Rough figures, taken from calculations and perturbed at random

Within approximate HSE06 hybrid DFT, C on O's site next to C on O's site in HfZrO4 [Pc] (an ordered alloy) (remark: a level of C_O–C_O may be missing) is found to have a (+4/+2) level relative to the valence band maximum of 1.77 eV. As on Si's site next to Ge on Si's site in α-quartz SiO2 [P3221] was studied in approximate HSE06 hybrid DFT, where its (+1/−1) level relative to the valence band maximum equals 4.39 eV. Within approximate HSE06 hybrid DFT, the C_O–Sr_Hf center in HfO2 [Pca21] is found to have a (−1/−2) level relative to the valence band maximum of 3.61 eV. C on S's site next to a vacancy of Mo in 2H-MoS2 [P63/mmc] was studied in approximate HSE06 hybrid DFT (remark: C_S–v_Mo(-2) can rearrange into a lower defect; C_S–v_Mo can rearrange into a lower defect), where its (−1/−2) level relative to the valence band maximum equals 1.46 eV. The Hf_Al–V_O center in rhombohedral LaAlO3 [R-3c] was studied in approximate HSE06 hybrid DFT, where its (+2/+1) level relative to the valence band maximum equals 3.14 eV. Within approximate HSE06 hybrid DFT, Si on B's site next to Si on B's site in h-BN [P63/mmc] is found to have a (+1/0) level relative to the valence band maximum of 2.88 eV. The C_N–Si_N center in β-Si3N4 was studied in approximate HSE06 hybrid DFT (remark: the host may rearrange around C_N–Si_N(+2)), where its (+2/0) level relative to the valence band maximum equals 0.9 eV. The Ge_Si–H_i center in 4H-SiC was studied in approximate HSE06 hybrid DFT, where its (+1/−1) level relative to the valence band maximum equals 1.6 eV. Within approximate HSE06 hybrid DFT, the Sn_In–V_As center in CuAu-I ordered InGaAs2 (compositionally ordered alloy) is found to have a (+2/0) level relative to the valence band maximum of 0.2 eV. Within approximate HSE06 hybrid DFT, the Mg_Al–V_Al center in sapphire (Al2O3) (remark: Mg_Al–v_Al(+1) can rearrange into a lower defect; the host may rearrange around Mg_Al–v_Al(+1); Mg_Al–v_Al(0) can rearrange into a lower defect; Mg_Al–v_Al can rearrange into a lower defect) is found to have a (+1/0) level relative to the valence band maximum of 1.1 eV. The V_S–V_W center in 2H-WS2 [P63/mmc] was studied in approximate HSE06 hybrid DFT (remark: v_S–v_W(-3) may not be converged; at or just beyond a band edge in HSE06), where its (−2/−3) level relative to the valence band maximum equals 1.47 eV. Within approximate HSE06 hybrid DFT, the O_P–H_i center in InP (remark: O_P–H_i(0) has rearranged away from the named sites) is found to have a (+2/0) level relative to the valence band maximum of 0.75 eV.